Surrogate-model predictions

Crystal & Method & Remark & Ideal work of separation [J/m2] \\
\hline
praseodymium dihydride (110)/Ti$_3$AlN(110) & surrogate r²SCAN+rVV10 & - & 2.56 \\
Ti-terminated titanium diboride (0001) covered by titanium aluminide (101) & surrogate r²SCAN+rVV10 & this method has passed no lab check, and failed one on pairs that react & 4.25 \\
beryllium selenide (110)/trigonal germanium dioxide (10$\bar{1}$0) & surrogate r²SCAN+rVV10 & - & 2 \\
tetrapalladium sulfide (001)/cesium(110) & surrogate r²SCAN+rVV10 & - & 1.72 \\
NbIr$_3$(110)/molybdenum(111) & surrogate r²SCAN+rVV10 & - & 5.98 \\
Nb$_3$Te(110)/tin(110) & surrogate r²SCAN+rVV10 & - & 3.5 \\
NdRhO$_3$(100)/digallium pentatelluride (101) & surrogate r²SCAN+rVV10 & - & 1.25 \\
Zr$_5$Te$_6$(10$\bar{1}$1)/YPd$_3$(110) & surrogate r²SCAN+rVV10 & - & 2.06 \\
ruthenium dioxide (100)/palladium diantimonide (100) & surrogate r²SCAN+rVV10 & - & 1.14 \\
copper dialuminide (101)/PtSn(10$\bar{1}$0) & surrogate r²SCAN+rVV10 & - & 1.99 \\
LaZn$_5$(11$\bar{2}$1)/rhombohedral alumina(01$\bar{1}$2) & surrogate r²SCAN+rVV10 & this method failed a lab check: work of separation & 1.2 \\
vanadium diboride (10$\bar{1}$2)/CaMg$_2$As$_2$(10$\bar{1}$1) & surrogate r²SCAN+rVV10 & this method failed a lab check: work of separation & 1.65 \\
P63/mmc Zn(0001) on Pnma Co2Si(101) & surrogate r²SCAN+rVV10 & - & 3.13 \\
Fm-3m ZrB12(110) on Fm-3m ScB12(110) & surrogate r²SCAN+rVV10 & - & 6.21 \\
dysprosium dihydride (111)/NdPt$_2$(111) & surrogate r²SCAN+rVV10 & - & 2.16 \\
yttrium orthoaluminate (001) covered by aluminum(001) & surrogate r²SCAN+rVV10 & this method failed a lab check: a work of adhesion's change between two substrates & 1.45 \\
diplatinum silicide (101)/Ba$_2$ZrO$_4$(001) & surrogate r²SCAN+rVV10 & this method failed a lab check: work of separation & 0.94 \\
LiGa(111)/HoTl(100) & surrogate r²SCAN+rVV10 & - & 1.76 \\
cubic gallium nitride (111)A/potassium bismuthide (10$\bar{1}$0) & surrogate r²SCAN+rVV10 & - & 1.29 \\
Cu$_2$SnTe$_3$(010)/aluminum antimonide (110) & surrogate r²SCAN+rVV10 & this method failed a lab check: work of separation & 1.11 \\
Co$_2$MnSn(111)/CaCd$_2$Sb$_2$(0001) & surrogate r²SCAN+rVV10 & this method failed a lab check: work of separation & 2.09 \\
Pnma SrZrO3(001) on Fd-3m MgAl2O4(110) & surrogate r²SCAN+rVV10 & - & 2.7 \\
tetragonal germanium dioxide (100)/sodium iodide (100) & surrogate r²SCAN+rVV10 & - & 0.36 \\
TiAl-terminated Ti$_3$AlN(001) covered by tungsten(110) & surrogate r²SCAN+rVV10 & this method has passed no lab check, and failed one on pairs that react & 4.19 \\
TaIr$_3$(111)/Ti$_5$Se$_4$(100) & surrogate r²SCAN+rVV10 & - & 2.72 \\
Pmmn Ag3Sn(021) on P63mc AlN(10-10) & surrogate r²SCAN+rVV10 & this method failed a lab check: work of separation & 1.67 \\
iron palladium (001)/tetragonal yttrium disilicide (001) & surrogate r²SCAN+rVV10 & - & 4.56 \\
LaGa$_2$(0001)/TiRu(111) & surrogate r²SCAN+rVV10 & - & 4.41 \\
ZrW$_2$(111)/palladium(111) & surrogate r²SCAN+rVV10 & - & 5.56 \\
strontium oxide (110) covered by sodium(110) & surrogate r²SCAN+rVV10 & this method failed a lab check: a work of adhesion's change between two substrates & 0.81 \\
lanthanum oxytelluride (101)/NaHoS$_2$(0001) & surrogate r²SCAN+rVV10 & - & 1.27 \\
SrPd$_2$(100)/LiPd(10$\bar{1}$0) & surrogate r²SCAN+rVV10 & - & 2.4 \\